ML-r²SCAN predicts that Rb3As (space group P6_3/mmc, #194) has a r²SCAN energy gap without spin-orbit interaction of 0.18 eV.

ML-r²SCAN gives SmAsSb (space group Pnma, #62) an ε″ (interband, 2 eV) of 13.2.

ML-r²SCAN gives LaBiP2O8 (space group I-4m2, #119) an elastic tensor component C13 of 95 GPa.

ML-r²SCAN predicts that Au5BiNb7TiMg4 (space group P4/mmm, #123) has a net magnetic moment μ of 0.001 μ_B/atom.

ML-r²SCAN gives HgSnC2O6 (space group P6_3/mmc, #194) a V/N of 14.3 A^3/atom.

ML-r²SCAN gives Sn2MnLu (space group Pbam, #55) a V/N of 21.9 A^3/atom.

ML-r²SCAN predicts that CsH3P2O7·H2O (space group P-1, #2) has a F_vib including zero-point energy at 600 K of 51 meV/atom.

ML-r²SCAN gives Os4SrSi12 (space group Pc, #7) an unscreened Drude plasma frequency ħω_p of 1.78 eV.

ML-r²SCAN predicts that AgSmSi (space group P-62m, #189) has an elastic tensor component C12 of 50 GPa.

ML-r²SCAN gives a (1 1 0)-oriented surface of Mg2SiO4 (space group I-4, #82) a mean tensile surface stress (τ_11 + τ_22)/2 of -0.74 N/m.

ML-r²SCAN gives PtMo5Ta6 (space group Immm, #71) an elastic tensor component C11 of 413 GPa.

ML-r²SCAN gives Cr3S (space group I-4, #82) an atomisation energy per atom of 3.62 eV/atom.

ML-r²SCAN predicts that Al2Ga2Ag3 (space group C2/m, #12) has a Fermi-level density of states of 0.250 per eV per atom.

ML-r²SCAN predicts that Hf3Co4Al (space group I4/mmm) has a real part of the dielectric function at 633 nm of 14.6.

ML-r2SCAN+rVV10 predicts that AuCsSe3 (space group C2/c, #15) (temperature: 300 K) has a percentage contribution of tunneling to thermal conductivity of 18.8.

ML-r2SCAN+rVV10 with HSE06 band edges predicts that BaTe(100) [Fm-3m] on KErTe2(10-11) [R-3m], fit 2 (remark: 4f levels left out) has a conduction-band offset (BaTe minus KErTe2) of 0.23 eV.

ML-r2SCAN+U and HSE06 gives Mo3O5F (space group Pmn21) a largest longitudinal component of the piezoelectric stress tensor in any direction of 0.61 C/m².

ML-r²SCAN gives Zn9Pt2Sr (space group P6/mmm, #191) a volumetric mass density of 8.73 g/cm^3.

ML-r²SCAN predicts that ZnNiHf4 (space group P4/mcc, #124) has a reflectivity (650 nm) of 61.2 %.

ML-r2SCAN+rVV10 predicts that Pm-3m PrMg(110) on Pbam Y4Si5(100) has a junction contact potential of -0.37 eV.

ML-r2SCAN shifted to the HSE06 gap predicts that VZnKO4 (space group P2_1/c, #14) has a refractive index at 589 nm of 1.86.

ML-r²SCAN predicts that Pd3Ta2Se8 (space group Pbam, #55) has a width of the largest phonon bandgap of 6 cm^-1.

ML-r²SCAN predicts that Pd8In7CrBa8 (space group R-3m, #166) has a V/N of 29.2 A^3/atom.

ML-r²SCAN gives PtTi4Ta (space group F-43m, #216) a net magnetic moment μ of 0.001 μ_B/atom.

ML-r2SCAN+rVV10 with HSE06 band edges predicts that BiCuS2(100) [Pnma] on GaN(11-20) [P6_3mc] has a conduction-band offset (BiCuS2 minus GaN) of -0.85 eV.

ML-r²SCAN gives In7Pt2Sc3 (space group Cmmm, #65) an ε″ (interband, 5 eV) of 7.54.

ML-r2SCAN+rVV10 and r2SCAN predicts that In14Cd9GeS32 (space group R3m, #160) has a largest longitudinal component of the piezoelectric stress tensor in any direction of 0.31 C/m².

ML-r²SCAN gives Rh4RuY5 (space group P4/mmm, #123) a negative ratio of transverse to axial strain of 0.337.

ML-r²SCAN gives Ga4CuZr (space group Cmmm, #65) a largest intraband plasma frequency of 5.63 eV.

ML-r2SCAN with spin–orbit coupling predicts that V2Sr5N7 (space group P2/m, #10) has a valence-band spin-splitting coefficient α of 0.0000 eV Å.

ML-r2SCAN and HSE06 gives AlLa3GeS7 (space group P6_3, #173) a reflectivity below the band gap of 0.184.

ML-r²SCAN predicts that TiZnSr2S5 (space group Cmc2_1, #36) has an energy harvesting figure of merit in the optimum orientation of 0.34 GPa.